Learned estimates of DFT results for possibly hypothetical materials.

When Be4GeTe5 [P3m1] is calculated with ML-r2SCAN+rVV10, the vibrational free energy at 100 K is 39.6 meV/atom.
We ran ML-r2SCAN+U on CaCoSi4O10 [P4/ncc] and found that its Debye characteristic temperature from the first moment of the phonon spectrum is 958 K.
When CaLa8Se2 [I4/m] is calculated with ML-r2SCAN meta-GGA, the total density of states (TDOS) at EF is 0.96 per eV per atom.
We ran ML-r2SCAN meta-GGA on Mn3RhCu8O2 [R-3m] and found that its spontaneous magnetization is 0.004 T.